Neural-network predictions for real and hypothetical materials

Compound  Space group  Case  Method  Remark  Result
FSc2O4  Pmmm  -  ML-r2SCAN+U  -  bulk elastic modulus 153 GPa
BaPdPuSe3  Cmcm  -  ML-DFT-HSE06  -  predicted energy gap 0.00 eV
amorphous Y40Sb16Se44  -  -  ML-r2SCAN+rVV10  a learned potential made the glass  energy of formation -1.47 eV atom⁻¹
amorphous ZrO₂–GaY interface  -  -  ML-DFT-r2SCAN  a learned potential made the glass  unrelaxed interfacial separation energy per unit area 3.56 J m-2
Ag₆GaSn(111) slab  Fm-3m  -  ML-RPBE  -  DFT (RPBE) adsorption energy for H* 0.26 eV
Al7Ge33  P-3  -  ML-DFT-r2SCAN  -  formation energy per atom 0.03 eV atom⁻¹
Ca₅O₆Zn  C2/m  -  ML-r2SCANh  -  static dielectric constant ε_0 33.1
FLaO  P2₁/c  paired F-on-O and O-on-F antisites, charge: 0  ML-DFT-r2SCAN  -  site-exchange energy for two neighboring atoms 0.46 eV
CsH2  C2/m  -  ML-DFT-r2SCAN  -  formation energy per atom -0.19 eV atom⁻¹
crystalline NbAlN2 on amorphous HfSiO4 with 4.5 O/nm² between them  -  -  ML-DFT-r2SCAN  a learned potential made the glass; this method failed a lab check  effective gate work function φ_m,eff 4.62 eV
interface between Pb(001) and Mo₂N(100)  -  -  ML-r2SCAN+rVV10  this method failed a lab check  work of separation (WoS) 1.68 J m-2
KS₆Sb₃  C2/c  -  ML-DFT-r2SCAN  -  formation energy per atom -0.47 eV atom⁻¹
Ni6ZnB3  R3m  -  ML-DFT-r2SCAN  -  intraband plasma frequency 3.25 eV
BiGaO3/SrZrO3 on Sr0.5Pb0.5Sn0.75Ti0.25O3(001)  -  -  an ML model of a dielectric-dependent hybrid + SOC  this method failed a lab check  valence band step from SrZrO₃ to BiGaO₃ 1.26 eV
Li3Sc2TbS6  C2/m  -  ML-DFT-HSE06  4f levels left out  predicted energy gap 2.62 eV
a-Si₀.₈₃Zr₀.₀₉B₀.₀₈O₁.₄₅N₀.₃₄  -  -  ML-DFT-r2SCAN  a learned potential made the glass  total dielectric constant (electronic + ionic) 5.31